A fitted model's guesses for possibly hypothetical materials (not first-principles results):

Calculations on hexagonal CsRu$_3$Pt$_2$ (21$\bar{3}$1) [P6/mmm] with ML-r²SCAN yield a surface formation energy of 0.7 J/m2.
With ML-r2SCAN+rVV10, we obtain for Fm-3m Li3Sb(100) on R-3m LiRhO2(0001) (remark: this method failed a lab check) an ideal work of separation (W$_{sep}$) of 1.7 J/m2.
Calculations on cobalt dissolved at low concentration in tetragonal Zn [I4/mmm] with ML-r²SCAN yield an enthalpy of solution from the pure element of 0.4 eV.
With ML-RPBE, we obtain for the (10-10) surface of YScGa2Sb6Rh2 [R-3] an energy of oxygen adsorption with the revised Perdew–Burke–Ernzerhof (RPBE) functional of -0.6 eV.
With ML-r²SCAN, we obtain for amorphous Fe$_{48}$Co$_{38}$P$_{14}$ alloy (at.%) (remark: a learned potential made the glass; the modulus is about 15% above a fully relaxed glass's) a modulus of elasticity of 155 GPa.
Calculations on a neutral missing H atom in monoclinic MoHS [Pm] (hydrogen-rich environment) with ML-r²SCAN yield a formation energy of 0.6 eV.
Calculations on monolayer InSe on Pd(110) with ML-r2SCAN+rVV10 with HSE06 band edges (remark: this method failed a lab check) yield an n-type Schottky barrier of 0.7 eV.
Calculations on the (100) surface of Pd7Se2 [P21/c] with ML-r2SCAN+rVV10 yield a work function φ of 5.0 eV.